Surrogate-model predictions

crystal & theory & remark & result \\
\hline
YbSi₂(112̄0)/HfH₂(112) interface & estimated r2SCAN+rVV10 & - & work of interfacial separation 1.81 J m⁻² \\
Fe(100)/V₃B₄(001) interface & estimated r2SCAN+rVV10 & - & work of interfacial separation 4.81 J m⁻² \\
PdCu₃(100)/Pd₃S(001) interface & estimated r2SCAN+rVV10 & - & work of interfacial separation 3.09 J m⁻² \\
fcc Co(110)/Ta₄AlC₃(0001) interface & estimated r2SCAN+rVV10 & - & work of interfacial separation 4.67 J m⁻² \\
CeO₂(111)/Na₂O(111) interface & estimated r2SCAN+rVV10 & - & work of interfacial separation 1 J m⁻² \\
ZrPtGe(001)/NiSi(011) interface & estimated r2SCAN+rVV10 & - & work of interfacial separation 2.81 J m⁻² \\
fcc Co(110)/Ca₂Si(100) interface & estimated r2SCAN+rVV10 & this method failed a lab check: work of separation & work of interfacial separation 2.03 J m⁻² \\
Na(110)/rutile-type GeO₂(110) interface & estimated r2SCAN+rVV10 & this method failed a lab check: a work of adhesion's change between two substrates & work of separation (WoS) 1.54 J m⁻² \\
Th₃P₄(110)/BaZrO₃(110) interface & estimated r2SCAN+rVV10 & - & work of interfacial separation 1.58 J m⁻² \\
Hf₃Ge₂(111)/HfRu(100) interface & estimated r2SCAN+rVV10 & - & work of interfacial separation 4.95 J m⁻² \\
Ta₂C(0001)/Pd₄S(100) interface & estimated r2SCAN+rVV10 & - & work of interfacial separation 4.98 J m⁻² \\
Bi₂GeO₅(100)/BaWO₄(112) interface & estimated r2SCAN+rVV10 & - & work of interfacial separation 1.19 J m⁻² \\
P4/nmm CuMnAs(001) on P4/nmm BaHI(001) & estimated r2SCAN+rVV10 & this method failed a lab check: work of separation & work of interfacial separation 0.45 J m⁻² \\
Pt₃Sn(111)/B-terminated ScB₂(112̄1) interface & estimated r2SCAN+rVV10 & this method has passed no lab check, and failed one on pairs that react & work of separation (WoS) 3.8 J m⁻² \\
LaMg₃(110)/NaBr(110) interface & estimated r2SCAN+rVV10 & this method failed a lab check: work of separation & work of interfacial separation 0.4 J m⁻² \\
HfN(100)/LaOF(100) interface & estimated r2SCAN+rVV10 & this method failed a lab check: work of separation & work of interfacial separation 1.22 J m⁻² \\
ErMg(110)/Ti₅Al₂C₃(0001) interface & estimated r2SCAN+rVV10 & - & work of interfacial separation 2.97 J m⁻² \\
Pm-3m LaZn(111) on P6/mmm TiB2(10-11) & estimated r2SCAN+rVV10 & - & work of interfacial separation 2.7 J m⁻² \\
BeTe(110)/Li₂O(111) interface & estimated r2SCAN+rVV10 & - & work of interfacial separation 0.23 J m⁻² \\
HfW₂(100)/ZrRh₃(100) interface & estimated r2SCAN+rVV10 & - & work of interfacial separation 5.86 J m⁻² \\
Bi₂Se₃(0001)/GaGeTe(0001) interface & estimated r2SCAN+rVV10 & - & work of interfacial separation 0.29 J m⁻² \\
YPt₃(111)/Ta₂Si(112) interface & estimated r2SCAN+rVV10 & - & work of interfacial separation 4.14 J m⁻² \\
Pm-3m CsBr(100) on Fm-3m BaF2(110) & estimated r2SCAN+rVV10 & - & work of interfacial separation 0.25 J m⁻² \\
hexagonal GaN(101̄0)/CaCrO₄(100) interface & estimated r2SCAN+rVV10 & - & work of interfacial separation 0.64 J m⁻² \\